KAgCd2Br6 (P1); ML-r2SCAN+rVV10; m$_e$*: 0.36 m0
strontium gallium scandium sulfide (SrGaScS$_3$) (Cmcm), Sc on the Ga site, at the chemical potential limit most favorable to the defect; ML-r2SCAN with HSE06 band edges (remark: further charges may be stable); energy of defect formation with the Fermi level at the gap centre: 1.55 eV
ordered Zr$_2$Ge$_{0.125}$Si$_{0.875}$ (I422), (112) slab; ML-r²SCAN; work function φ: 3.47 eV
Ag2P3 (C2/m); ML-r2SCAN+rVV10; K$_0$: 76 GPa
hafnium protactinium silicide (HfPaSi) (R3m); ML-r²SCAN (remark: without LO-TO splitting); ω$_{max}$(Γ): 299 cm⁻¹
thallium strontium lanthanum chloride (TlSrLaCl$_6$) (P$\bar{3}$1c); ML-r2SCAN+rVV10; m$_e$*: 13.7 m0
zirconium germanate (I4$_1$/amd), neutral missing Zr atom, Zr-rich; ML-r²SCAN; E$_{form}$: 16.49 eV
GaAs$_{0.5}$P$_{0.5}$–Al$_{0.4375}$Ga$_{0.5625}$As heterointerface on a (001) AlAs$_{0.75}$P$_{0.25}$ substrate; ML-HSE06 + spin-orbit coupling (remark: this method failed a lab check); E$_c$(Al$_{0.4375}$Ga$_{0.5625}$As) - E$_c$(GaAs$_{0.5}$P$_{0.5}$): 0.04 eV
ScNiBi(100) with a ZnTe(110) overlayer; ML-r2SCAN+rVV10 (remark: this method failed a lab check); work of separation W$_{sep}$: 1.26 J/m²
CoGeO$_7$RuZn (R3); ML-r2SCANh; predicted E$_g$: 1.69 eV
PrCd(100)/CdSiAs$_2$(110); ML-r2SCAN+rVV10 with HSE06 band edges (remark: this method failed a lab check; 4f levels left out); n-type barrier height: 0.62 eV
TaB(010)/monoclinic HfO$_2$(11$\bar{1}$); ML-r2SCAN+rVV10 with HSE06 band edges (remark: this method failed a lab check); n-type barrier height: 1.51 eV
BaPd(010)/BaSrTi$_2$O$_6$(110) [perovskite (100)]; ML-r2SCAN+rVV10 with HSE06 band edges (remark: this method failed a lab check); n-type barrier height: 0.05 eV
glassy 35.1Bi$_2$O$_3$–50.7TiO$_2$–14.2Ta$_2$O$_5$ (mol%); ML-r2SCAN+rVV10 (remark: a learned potential made the glass); density (d): 7.30 g cm⁻³
glassy Si$_{16}$Ge$_{15}$Se$_{69}$; an ML model of a learned potential; mass per unit volume: 3.42 g cm⁻³
spinel In$_2$MnO$_4$; ML-HSE; electronic part of the relative permittivity (ε$_{el}$): 3.85